Approximate values from a learned model for possibly hypothetical materials (not calculations)

ErAuZn (No. 189) / ML-DFT (r2SCAN) / bulk elastic modulus: 100 GPa
F-43m AlSb(110) on Fm-3m HfO2(111) / ML-r2SCAN+rVV10 with HSE06 band edges / valence-band offset (AlSb minus HfO2): 3.74 eV
(110) MnFe5Ge2 surface (No. 139) / ML-DFT (r2SCAN) / surface energy: 1.63 J/m²
silver aluminum ditelluride (No. 98) / ML-r2SCAN+rVV10 / predicted band gap: 1.23 eV
Mg2PtIn (No. 44) / ML-DFT (r2SCAN) / shear modulus G: 33.3 GPa
film of platinum(001) on X2 oxyorthosilicate-structured yttrium orthosilicate (001) / ML-r2SCAN+rVV10 with HSE06 band edges / Schottky barrier height for electrons: 4.09 eV
CuMgVO4 (No. 63), C dopant on an O site (C_O) / ML-r2SCAN with HSE06 band edges (remark: further charges may be stable) / ε(0/−1) − Ev: 1.23 eV
amorphous Sn67Mg22Zn11 oxide / ML-r2SCAN+rVV10 (remark: a learned potential made the glass) / Young's modulus of elasticity: 127 GPa
(211) BaLa2PdO5 surface (No. 127), from the bulk band edges / ML-hybrid DFT (HSE06) / VBM depth below vacuum: 5.20 eV
Mn4CoSb4 (No. 12) / ML-DFT (r2SCAN) / ρ(300 K): 49 μΩ·cm
amorphous B0.57Si0.25Ba0.18O1.54 / ML-DFT (r2SCAN) (remark: a learned potential made the glass) / zero-frequency dielectric constant: 6.22
Ag2InAlO4 (No. 58) / ML-hybrid DFT (HSE06) / predicted band gap: 2.17 eV
CsSc26Co2Te23 (No. 62), neutral Te monovacancy (V_Te), Te-rich regime / ML-r2SCAN+rVV10 / energy of formation: 3.82 eV
CuNiRhSe4 (No. 12) / ML-r2SCAN+U / bare plasma frequency ωpl: 2.34 eV
HfZr4C5 (No. 57) / ML-DFT (r2SCAN) / ρ(300 K): 20.4 μΩ·cm
In0.3125Al0.0625Ga0.625As0.6875Sb0.3125/Zn0.3125Cd0.1875Mg0.5S0.4375Se0.5625 heterojunction on Zn0.625Cd0.375Se(001) / ML-HSE06 + SOC (remark: this method failed a lab check) / valence-band offset (In0.3125Al0.0625Ga0.625As0.6875Sb0.3125 minus Zn0.3125Cd0.1875Mg0.5S0.4375Se0.5625): 1.92 eV